Estimates from a network trained on simulations for known or invented materials (not calculations)

Compound & Symmetry & Case & Method & Remark & Result \\
\hline
NaAlTe2 & C2 & (20-1) surface & ML-DFT (r2SCAN) & - & E_vac − E_VBM 5.17 eV \\
1L-ZrNCl in contact with Hf (0001) & - & - & ML-r2SCAN+rVV10 & - & unrelaxed work of separation W_sep 1.07 J m⁻² \\
Tl2Ni3Se4 & Fmmm & (012) surface & ML-DFT (r2SCAN) & - & surface formation energy 0.22 J m⁻² \\
amorphous Zr55Ni45 & - & - & ML-DFT (r2SCAN) & a learned potential made the glass & gravimetric density 7.41 g/cm³ \\
amorphous B0.52Si0.3Ba0.18O0.83N0.49 & - & - & ML-r2SCAN+rVV10 & a learned potential made the glass & gravimetric density 3.06 g/cm³ \\
Ba2Ga2O5 & Ima2 & Ba and Ga on each other's sites, charge: 0 & ML-DFT (r2SCAN) & - & close anti-site pair energy 3.33 eV \\
trigonal NiSbAsO6 & P-31c & neutral Va_As, As-rich & ML-r2SCAN+U & - & formation energy E_f 10.63 eV \\
monoclinic Cu2Hf2O5 & C2/m & Va_Cu, in the growth that favours it most & ML-r2SCAN with HSE06 band edges & further charges may be stable & energy of defect formation with the Fermi level at the gap centre -0.13 eV \\
orthorhombic Ti12Al10Si8N7 & Fddd & - & ML-DFT (r2SCAN) & - & direction-averaged coefficient of linear thermal expansion (CLTE) at 300 K 8.9 ×10⁻⁶ K⁻¹ \\
amorphous Hf0.73Al0.27O1.38N0.32 & - & - & ML-r2SCAN+rVV10 & a learned potential made the glass & formation energy per atom (E_form) -3.20 eV atom⁻¹ \\
amorphous La2O3–ZrO2–Y2O3–SiO2 (19.6 mol% La2O3, 39.2 mol% ZrO2, 15.5 mol% Y2O3, 25.7 mol% SiO2) & - & - & ML-r2SCAN+rVV10 & a learned potential made the glass & gravimetric density 5.19 g/cm³ \\
monoclinic Ni7PtGa16S32 & Cm & - & ML-r2SCAN+rVV10 & - & elastic shear modulus 24.7 GPa \\
rhombohedral ordered CrMo0.875W0.125O6 & R3m & - & ML-DFT (r2SCAN) & - & CBM effective mass 11.4 m0 \\
orthorhombic TiCr4B6 & Cmmm & - & ML-DFT (r2SCAN) & - & elastic shear modulus 232 GPa \\
bromine in silver at 500 K & - & - & ML-DFT (r2SCAN) & - & free energy of grain boundary segregation -0.55 eV \\
amorphous WO3–Al2O3–ZnO (65.4 mol% WO3, 28.2 mol% Al2O3, 6.4 mol% ZnO) & - & - & ML-r2SCAN+rVV10 & a learned potential made the glass & tensile modulus 56 GPa \\
LaAu11Zn & C2/m & (010) surface & ML-DFT (r2SCAN) & - & electron work function 4.73 eV \\
cubic WMo2Pt & Fm-3m & (221) surface plane & ML-DFT (r2SCAN) & - & electron work function 4.41 eV \\
triclinic ordered MgTe0.2Se0.6S0.2 & P1 & - & ML-DFT (r2SCAN) & - & CBM effective mass 0.233 m0 \\
largely disordered IrMg on amorphous Al2O3 & - & - & ML-DFT (r2SCAN) & a learned potential made the glass; this method failed a lab check & effective metal work function 3.91 eV \\
rhombohedral ScAlCO (11-20) covered by cubic Nb (110) & - & - & ML-r2SCAN+rVV10 & this method failed a lab check & work of separation 2.77 J m⁻² \\
In0.4375Al0.5625As/In0.75Al0.25As on GaSb(001) & - & - & ML-HSE06+SOC & this method failed a lab check & conduction band lineup (In0.75Al0.25As measured from In0.4375Al0.5625As) -0.37 eV \\
LiReO4 & P-1 & Re migration by the interstitial mechanism, charge: 3, path: the easiest & ML-HSE06 on a learned potential's paths & - & activation energy for migration 1.15 eV \\
HoCdAsO & P1 & - & ML-DFT (r2SCAN) & - & elastic shear modulus 36.1 GPa \\
monolayer PtTe2 on Nb(100) & - & - & ML-r2SCAN+rVV10 with HSE06 band edges & this method failed a lab check & Ec − EF at the interface 1.26 eV \\
tetragonal Hf2Ti6Co2B11Rh3 & P4/mmm & neutral Va_Rh, Rh-rich & ML-DFT (r2SCAN) & - & formation energy E_f 2.00 eV \\
InAs/In0.25Al0.75As0.625Sb0.375 heterojunction, coherently strained to (001)-oriented GaSb & - & - & ML-HSE06+SOC & this method failed a lab check & valence band lineup (InAs measured from In0.25Al0.75As0.625Sb0.375) -0.08 eV \\
tetragonal Bi2O2Se (112) covered by hexagonal WB2 (10-12), coincidence cell 2 & - & - & ML-r2SCAN+rVV10 & this method failed a lab check & work of separation 1.64 J m⁻² \\
amorphous HfO2–Al2O3–Ga2O3 (63 mol% HfO2, 28.1 mol% Al2O3, 8.9 mol% Ga2O3) & - & - & ML-DFT (r2SCAN) & a learned potential made the glass & zero-frequency dielectric constant 13.9 \\
LiBe2InTe4 & I-4 & Al on Be's site & an ML model of the study of a defect (r2SCAN, against HSE06's band edges) & further charges may be stable & ΔEf of the defect at midgap under optimal growth conditions for its formation 0.24 eV \\
hexagonal close-packed W & - & Cr in dilute solid solution & ML-DFT (r2SCAN) & - & dissolution energy from the elemental solute 0.42 eV \\
amorphous S74Ge16Te10 & - & - & ML-r2SCAN+rVV10 & a learned potential made the glass & formation energy per atom (E_form) -0.06 eV atom⁻¹ \\